Output of a DFT surrogate for materials that may not exist.

At the ML-HSE06+SOC level, Ge/Si0.40625Ge0.59375 on GaAs(001) (remark: this method failed a lab check) shows a conduction band discontinuity ΔEc (positive if higher in Si0.40625Ge0.59375) of -0.18 eV.